HgNb₂O₆ (space group C2/m), O vacancy defect by ML-r²SCAN with HSE06 band edges (remark: further charges may be stable) -> (+/0) charge transition level above the VBM 2.89 eV
SiGe (Ge content 96.875%)/ZnSSe (Se content 81.25%) interface, pseudomorphic on InP(001) by ML-HSE06 with spin–orbit coupling (remark: this method failed a lab check) -> valence band discontinuity ΔEv (positive if higher in Si₀.₀₃₁₂₅Ge₀.₉₆₈₇₅) 1.43 eV
amorphous Sn₀.₉Al₀.₁O₁.₉₅/4H-SiC insulator-semiconductor interface by ML-r²SCAN with hybrid band edges (remark: a learned potential made the glass; this method failed a lab check) -> electron barrier height -1.85 eV
ZrAl₃/3C-SiC (100) by ML-r2SCAN -> interfacial energy σ 2.30 J/m^2
ScTi₅GaCoP₂Ru₇ (space group I4̄m2) by ML-r2SCAN -> formation energy -0.83 eV atom⁻¹
Na₂SbO(OH)₅ (space group P1̄) by ML-r2SCAN -> effective mass of electrons 0.51 m_0
V3Al2C (space group P4132), (110) surface by an ML model of the study of adsorption in HSE06 (starting from r²SCAN's structures) -> HSE06-calculated oxygen adsorption energy ΔE_O -2.10 eV
PmCe₂Rh (space group Cmcm), Pm/Ce site exchange, charge: 0 by ML-r2SCAN -> close anti-site pair energy 0.14 eV
Hf₃WN₆ (space group R3), W interstitial, at the allowed chemical potentials that minimize its formation energy by ML-r²SCAN with HSE06 band edges (remark: further charges may be stable) -> E_form (EF at midgap) 1.39 eV
Sb(0001) on LaScO3(001) (orthorhombic perovskite structure) by ML-r²SCAN+rVV10 with HSE06 band edges -> Ec − EF at the interface 3.31 eV
HgZnSe (Hg content 12.5%)/AlAs interface, pseudomorphic on ZnS₀.₄₃₇₅Se₀.₅₆₂₅(001) by ML-HSE06 with spin–orbit coupling (remark: this method failed a lab check) -> valence band discontinuity ΔEv (positive if higher in Hg₀.₁₂₅Zn₀.₈₇₅Se) -0.27 eV
Ni₅ZnTe (space group P4/mmm) by ML-r2SCAN -> compression modulus 160 GPa
C₈H₁₀N₂ (space group P2₁/c) by ML-r²SCAN+rVV10 -> hole eff. mass 4.3 m_0
Na2CrRhSe2S2 (space group Pnma) by ML-HSE06 -> estimated band gap 1.48 eV
magnesium selenide (space group P6₃mc) by ML-r²SCAN+rVV10, quasi-harmonic to first order -> αV/3 at 300 K (r2SCAN) 5.1 ppm/°C
CuFeNb2O7 (space group Cc) by ML-r²SCAN+U (remark: without LO-TO splitting) -> highest Γ-point phonon frequency 852 cm^-1
Sc₆Ti₃MnO₉ (space group Pm) by ML-r2SCAN -> ħω_p 1.74 eV
Yb₁₂Mg₃ScPd₆ (space group F4̄3m) by ML-r2SCAN -> G-modulus 20.3 GPa
KAlP4O12 (space group C2/m) by ML-r2SCAN -> effective mass of electrons 0.54 m_0
Si₀.₇₄Zr₀.₂₁W₀.₀₅O₀.₉N₀.₇₆₇ glass by ML-r²SCAN with HSE06's shift (remark: a learned potential made the glass; this method failed a lab check) -> estimated Tauc band gap 3.68 eV
AgSn₂Te₃ (111) surface (space group P4/nmm) by ML-r2SCAN -> γ_surf 0.26 J/m^2
Si₀.₇Ta₀.₃O₀.₅₈₆N₁.₀₄₂ glass by ML-r²SCAN+rVV10 (remark: a learned potential made the glass) -> mass density ρm 5.11 g/cc
zinc rhodate (space group Fd3̄m), O vacancy defect by ML-HSE06 (remark: further charges may be stable) -> (0/-) charge transition level above the VBM 2.32 eV
amorphous C45Al39Si8H8 at 2.721 g/cm³ by ML-r²SCAN+rVV10 (remark: a learned potential made the glass) -> modulus of elasticity in tension 258 GPa
BGa2O5 (space group Pmc21) by ML-r²SCAN+rVV10 -> estimated band gap 2.58 eV
NiGa2O4 (space group Imma), (110) surface by ML-r2SCAN -> γ_surf 1.58 J/m^2
51.1MgO·35.2SiO₂·13.6Y₂O₃ glass by an ML model of a learned potential -> ρ_mass 3.50 g/cc
cubic Fe (110)/trigonal SrZn₂P₂ (101̄1) stack by ML-r²SCAN+rVV10 (remark: this method failed a lab check) -> work of separation 1.73 J/m^2
KAsSe₂ (space group Cc), K vacancy defect by ML-DD-RSH-CAM (remark: further charges may be stable) -> (+/0) charge transition level above the VBM 0.44 eV
Al2Si2Te3S3 (space group Pm), at 300 K by ML-r2SCAN -> κL (isotopically pure) 5.2 W m-1 K-1
P63/mmc Cr2AlC(0001) on I41/amd Mg2NF(001), fit 4 by ML-r²SCAN+rVV10 with HSE06 band edges (remark: this method failed a lab check) -> Ec − EF at the interface 1.25 eV
Mg2H3Cl (space group P-3m1), (10-11) surface by ML-r2SCAN -> ionisation energy 5.66 eV